{"compound": "trigonal Sr16ReIr7Pt16", "space_group": "P-3m1", "method": "ML-DFT (r2SCAN)", "C12 [GPa]": 61}
{"compound": "Mg2AlGa3SnPt2", "space_group": "Pm", "method": "ML-DFT (r2SCAN)", "width of the photon-energy range with hyperbolic dispersion [eV]": 0.00}
{"compound": "rhombohedral RbBrCl2", "space_group": "R-3m", "method": "ML-r2SCAN+rVV10", "predicted logarithmic volume derivative of the minimum direct bandgap [eV]": 0.3}
{"compound": "NaLa2TaO6", "space_group": "P21/c", "method": "ML-r2SCAN+rVV10 shifted to the HSE06 gap", "589 nm refractive index": 2.0}
{"compound": "tetragonal La2NiAl4Ge2", "space_group": "I4/mmm", "method": "ML-DFT (r2SCAN)", "N(E_F) [per eV per atom]": 0.38}
{"compound": "orthorhombic La3GaC3", "space_group": "Pmma", "method": "ML-r2SCAN+rVV10", "E_coh [eV/atom]": 6.0}
{"compound": "orthorhombic Cr4GaC2Pd", "space_group": "Cmmm", "method": "ML-DFT (r2SCAN)", "700–1350 nm absorption cross section per volume of a sphere in water in the small-particle limit [μm²/μm³]": 4.2}
{"compound": "hexagonal Fe6Sn2Si", "space_group": "P-62m", "method": "ML-DFT (r2SCAN)", "unscreened plasma energy (minimum over polarisation directions) [eV]": 3.3}
{"compound": "a-Zn-Ta-Zr-O (cation ratio Zn:Ta:Zr = 78:14:8)", "method": "ML-r2SCAN with HSE06's shift", "remark": "a learned potential made the glass; this method failed a lab check", "n (λ = 633 nm)": 2.05}
{"compound": "rhombohedral Mg4PdAgAu2", "space_group": "R-3m", "method": "ML-DFT (r2SCAN)", "Im ε_inter at ħω = 1.25 eV": 15}
{"compound": "monoclinic Sc3Pt2P4", "space_group": "C2/m", "method": "ML-DFT (r2SCAN)", "E_coh [eV/atom]": 5.4}
{"compound": "tetragonal MgTi2Ag6", "space_group": "P4/mmm", "method": "ML-rev-vdW-DF2", "mass per unit volume [g cm⁻³]": 8.2}
{"compound": "triclinic Ba2Nd2Co4O11", "space_group": "P-1", "method": "ML-r2SCAN+U", "remark": "4f moments left out", "log-log slope of magnetic moment versus volume": 0.2}
{"compound": "SrAu2SnSe4", "space_group": "P21/m", "method": "ML-r2SCAN+rVV10 shifted to the HSE06 gap", "direct absorption onset at α = 1 μm⁻¹ [eV]": 1.7}
{"compound": "triclinic B16H10ClCuN5O", "space_group": "P-1", "method": "ML-r2SCAN+rVV10", "predicted direct gap E_g^dir [eV]": 1.4}
{"compound": "monoclinic BaMg3Zn10Ir3Pd3", "space_group": "P2", "method": "ML-DFT (r2SCAN)", "ε″(633 nm)": 17}
{"compound": "orthorhombic Cu3WO5", "space_group": "Aem2", "method": "ML-r2SCAN+U", "predicted direct gap E_g^dir [eV]": 0.7}
{"compound": "orthorhombic SrCa3W8O24", "space_group": "Pmmm", "method": "ML-DFT (r2SCAN)", "N(E_F) [per eV per atom]": 0.18}
{"compound": "monoclinic Ca6Al3Sn4BiAs3", "space_group": "P2_1/m", "method": "ML-r2SCAN+rVV10", "Im ε_inter at ħω = 1.25 eV": 10}
{"compound": "Sr3YHfTiAs6", "space_group": "P3m1", "method": "ML-r2SCAN+rVV10", "N(E_F) [per eV per atom]": 0.25}
{"compound": "tetragonal Cd4CaO5", "space_group": "I4", "method": "ML-DFT (r2SCAN)", "largest thickness-shear coupling k² [%]": 5}
{"compound": "orthorhombic Ti2WO6", "space_group": "Pmn2_1", "system": "300 K", "method": "ML-r2SCAN+U", "κ_L at 100 nm grain size [W/m-K]": 5}
{"compound": "tetragonal NbCoNi2", "space_group": "P4/mmm", "method": "ML-DFT (r2SCAN)", "Im ε_inter at ħω = 2 eV": 49}
{"compound": "a-Si0.46Al0.46La0.08O1.73", "method": "ML-r2SCAN+rVV10", "remark": "a learned potential made the glass", "avg. bond length [Å]": 1.82}